In place of calculations or measurements, all entries below give a machine-learned model's estimate of what the named method would yield. Some random noise has been added.

For the relaxed work of separation (cost per unit area of detaching the film, with the impurity on the more favourable face) of tin dioxide (110) coated with rhodium(001), with 2.3e14 Cr atoms per square centimetre at the boundary (remark: this method failed a lab check: a work of adhesion's change between two substrates), ML-predicted r2SCAN+rVV10 yields about 2.4 J/m2.
If you need the segregation energy (final minus initial energy as the dopant leaves the semiconductor interior for the best interface site) for an extra Cl atom between lattice sites where AuSn meets silicon(100) (remark: an idealized interface), ML-predicted r²SCAN gives about -3.4 eV.
Using ML-predicted HSE, we find that the binding energy for neutral pair from neutral constituents (isolated defects minus complex) for La substituting for Si neighboring As substituting for C in zinc-blende SiC is 1.1 eV.
The association energy (energy released on pairing) for neutral defects obtained with ML-predicted HSE for the F-S pair (F_Ge–S_Ge) in diamond-cubic Ge is 2.1 eV.
As for a vacant silicon site neighboring a substitutional silver impurity at the germanium site in zinc-blende SiGe (F-43m, no. 216, an ordered alloy), the pair binding energy (neutral pair from neutral constituents, isolated defects minus complex) with ML-predicted HSE comes out at 1.83 eV.
[ML-predicted r²SCAN] The relaxed interfacial work of separation for an interface holding P at 11.8 atoms per nm² between antimony(0001) and V-terminated SrVO$_3$(001) (remark: not checked against measurements) is 0.0 J/m2.
ML-predicted r²SCAN segregation energy (minimum dopant energy over interface sites minus its energy within the semiconductor) for substitutional Sn at the interface that silicon(110) forms with IrGa (remark: an idealized interface): about -1.0 eV.
This section concerns the hafnium titanate/silicon(100) heterointerface hosting substitutional Bi (remark: an idealized interface; a learned potential made the glass), whose segregation energy (minimum dopant energy over interface sites minus its energy within the semiconductor) in ML-predicted r²SCAN is -0.6 eV.
For the Ti interstitial sitting between the Pd$_3$P (relaxed from COD 1539070) film and the SiGe(100) surface (remark: an idealized interface), ML-predicted r²SCAN gives the interface segregation energy as -2.42 eV.
With the ML-predicted r²SCAN functional, the interface segregation energy (referenced to the dopant inside the semiconductor, negative if the best interface site attracts it) for the Na interstitial at the interface between ScPd$_3$ and silicon(111) (remark: an idealized interface) works out to -2.5 eV.
The predicted complex binding energy for neutral defects (> 0 is attractive) for the phosphorus–boron complex (P_O–B_i) in orthorhombic Si2N2O (disilicon dinitride oxide) (Cmc21), using ML-predicted HSE, is 4.8 eV.
ML-predicted r²SCAN puts the relaxed interfacial work of separation for a layer of lead(111) on a substrate of molybdenum disilicide (001) with 3.9 atoms of H per square nanometre sandwiched between them (remark: not checked against measurements) at 0.7 J/m2.
We report the ML-predicted r²SCAN relaxed interfacial work of separation for thallium(0001) on palladium silicide (0001) with a sheet density of 1.3e15 C atoms per cm² where the two meet (remark: not checked against measurements) as 0.8 J/m2.
Property: capture energy (drop in energy on adding one neutral interstitial to the neutral cluster); system: a single Ru interstitial bound to the vacancy-dopant cluster SeV in diamond-cubic Ge; ML-predicted HSE value: 3.5 eV.
Estimated binding energy (positive if they attract) (between neutral defects) for Ru at an interstitial site adjacent to a substitutional Mn dopant (Ru_{i}–Mn_{Si}) in diamond cubic elemental silicon (Fd-3m, #227) (ML-predicted HSE): 2.0 eV.
Next is Y on Si's site next to Zr on Si's site in zinc-blende SiGe (F-43m, an ordered alloy), where ML-predicted HSE puts the binding energy of the complex for neutral defects (isolated defects minus complex) at 1.5 eV.
For the Au interstitial at the boundary between silicon(100) and a film of hafnium nitride (rock salt) (remark: an idealized interface), we find the ML-predicted r²SCAN segregation energy (negative when the best interface site is more stable than a site inside the semiconductor) to be about -1.6 eV.
